Crystal  Symmetry  System  Method  Remark  Result
Y2Ag2HfGe  P3m1  (10-12) surface  ML-r2SCAN+rVV10  -  surface energy σ 1.44 J m⁻²
β-Al0.75In0.5Ga0.75O3/β-(Al0.625Ga0.375)2O3 heterojunction, coherently strained to (001)-oriented β-Al1.5In0.25Ga0.25O3  -  -  an ML model of a dielectric-dependent hybrid + SOC  this method failed a lab check  valence-band edge of β-Al0.75In0.5Ga0.75O3 above that of β-Al1.25Ga0.75O3 0.42 eV
Ba2Sr14Ca3Cu  Cmcm, orthorhombic  -  ML-r²SCAN  -  formation enthalpy 0.02 eV atom⁻¹
amorphous Si57Al29Sc14 oxide  -  -  ML-r²SCAN  a learned potential made the glass  energy of formation (E_form) -3.06 eV atom⁻¹